Task: estimate the ML-r²SCAN+rVV10 result for the Co(10-10)/1L ZrSe2 junction.
Answer: ideal work of separation (unrelaxed) 1.30 J m-2

Q: What does ML-r²SCAN+rVV10 give for monolayer HfS2 on ZrSiSe?
A: The ideal work of separation (unrelaxed) is 0.25 J m-2.

Q: What does ML-r²SCAN+rVV10 give for the TiC(100)/1L PdSe2 junction?
A: The ideal work of separation (unrelaxed) is 0.98 J m-2.

Task: estimate the ML-r²SCAN+rVV10 result for monolayer ZrS3 on TaN(100).
Answer: ideal work of separation (unrelaxed) 3.92 J m-2

Task: estimate the ML-r²SCAN+rVV10 result for monolayer PdSe2 on Nb2CS2.
Answer: ideal work of separation (unrelaxed) 0.31 J m-2

Q: What does ML-r²SCAN+rVV10 give for the Cu(110)/1L SnSe junction?
A: The ideal work of separation (unrelaxed) is 1.56 J m-2.

Task: estimate the ML-r²SCAN+rVV10 result for the Ti3C2Cl2/1L WSi2N4 junction.
Answer: ideal work of separation (unrelaxed) 0.30 J m-2

Q: What does ML-r²SCAN+rVV10 give for the Ti3C2Cl2/1L SnO junction?
A: The ideal work of separation (unrelaxed) is 0.19 J m-2.